Estimated by a model fitted to DFT

Compound	Functional	Remark	Result
trigonal SrMg2As2(0001) with a hexagonal MoP(0001) overlayer	ML-r²SCAN+rVV10	this method failed a lab check: work of separation	separation work 2.13 J m⁻²
tetragonal SrGa4(101) with a trigonal Ag2F(10-10) overlayer	ML-r²SCAN+rVV10	-	separation work 2.46 J m⁻²
trigonal SrMg2N2(0001) with a tetragonal Hf2Ge(211) overlayer	ML-r²SCAN+rVV10	this method failed a lab check: work of separation	separation work 1.62 J m⁻²
cubic NiAl(111) with a cubic BaMoO3(100) overlayer	ML-r²SCAN+rVV10	-	separation work 2.34 J m⁻²
NiAl(110) on Sn-terminated SrSnO3(010) (orthorhombic perovskite type)	ML-r²SCAN+rVV10	this method failed a lab check: a work of adhesion's change between two substrates	ideal work of separation (W_sep) 2.03 J m⁻²
cubic PbF2(111) with a rhombohedral CrGeTe3(0001) overlayer	ML-r²SCAN+rVV10	-	separation work 0.31 J m⁻²
Immm LiC(011) on P4/nmm ThOTe(001)	ML-r²SCAN+rVV10	-	separation work 0.29 J m⁻²
tetragonal ScVO4(110) with a tetragonal Ir3Si(110) overlayer	ML-r²SCAN+rVV10	this method failed a lab check: work of separation	separation work 1.62 J m⁻²
rhombohedral In6WO12(0001) with a β-Ta2N(0001) overlayer	ML-r²SCAN+rVV10	this method failed a lab check: work of separation	separation work 3.53 J m⁻²
P63/m Ti3Se4(10-10) on P-3m1 ZrTe2(0001)	ML-r²SCAN+rVV10	-	separation work 0.89 J m⁻²
I4/mmm Gd2BiO2(101) on I4/mmm NbGa3(101)	ML-r²SCAN+rVV10	-	separation work 1.69 J m⁻²
cubic AlAs(111)A with a 1T-PtTe2(0001) overlayer	ML-r²SCAN+rVV10	this method failed a lab check: work of separation	separation work 0.69 J m⁻²
I4/mmm WSi2(101) on Fd-3m LaMg2(110)	ML-r²SCAN+rVV10	-	separation work 2.92 J m⁻²
trigonal CaMg2N2(10-11) with a β-Co(111) overlayer	ML-r²SCAN+rVV10	this method failed a lab check: work of separation	separation work 1.17 J m⁻²
P42/mnm IrO2(110) on Cmcm VB(010)	ML-r²SCAN+rVV10	-	separation work 4.63 J m⁻²
Y(0001) on NiSi2(110) (fluorite type)	ML-r²SCAN+rVV10	this method has passed no lab check, and failed one on pairs that react	ideal work of separation (W_sep) 3.23 J m⁻²
Cu3Au-type HfIr3(100) with a monoclinic CuAl(001) overlayer	ML-r²SCAN+rVV10	-	separation work 6.06 J m⁻²
NaCl-type KH(100) with a chalcopyrite MgGeP2(001) overlayer	ML-r²SCAN+rVV10	-	separation work 1.12 J m⁻²
orthorhombic MoO3(100) with a CdI2-type PdTe2(0001) overlayer	ML-r²SCAN+rVV10	this method failed a lab check: work of separation	separation work 0.33 J m⁻²
body-centered cubic Mo(100) with a cubic LaMg2(111) overlayer	ML-r²SCAN+rVV10	-	separation work 3.05 J m⁻²
Pnma LaFeO3(110) on P-4m2 Ga2AsP(100) [zincblende (110)]	ML-r²SCAN+rVV10	-	separation work 0.94 J m⁻²
P63/mmc Be(10-11) on Fm-3m ScSe(100)	ML-r²SCAN+rVV10	-	separation work 1.5 J m⁻²
cubic CdTe(100) with a monoclinic CuNbO3(110) overlayer	ML-r²SCAN+rVV10	-	separation work 0.66 J m⁻²
Cu(111) on LaOCl(001) (matlockite type)	ML-r²SCAN+rVV10	this method failed a lab check: a work of adhesion's change between two substrates	ideal work of separation (W_sep) 0.5 J m⁻²
trigonal SrGeTeO6(0001) with a tetragonal TiAl(101) overlayer	ML-r²SCAN+rVV10	this method failed a lab check: work of separation	separation work 0.47 J m⁻²
orthorhombic GeAsSe(001) with a triclinic HfZrO4(001) [baddeleyite (001)] overlayer	ML-r²SCAN+rVV10	-	separation work 0.49 J m⁻²
P21/m Ta2Se3(10-1) on F-43m LiZnP(110)	ML-r²SCAN+rVV10	this method failed a lab check: work of separation	separation work 0.42 J m⁻²
I41md TaP(001) on R-3m BaGeF6(10-10)	ML-r²SCAN+rVV10	this method failed a lab check: work of separation	separation work 1.14 J m⁻²
trigonal MgO2H2(0001) with a cubic YB12(111) overlayer	ML-r²SCAN+rVV10	this method failed a lab check: work of separation	separation work 0.44 J m⁻²
hexagonal AlB2(0001) with a cubic ZrB12(110) overlayer	ML-r²SCAN+rVV10	-	separation work 3.1 J m⁻²
Au(001) on ZnGa2O4(001) (spinel structure)	ML-r²SCAN+rVV10	this method failed a lab check: a work of adhesion's change between two substrates	ideal work of separation (W_sep) 1.08 J m⁻²
face-centered cubic Pb(100) with a monoclinic Hf2Te(001) overlayer	ML-r²SCAN+rVV10	-	separation work 0.91 J m⁻²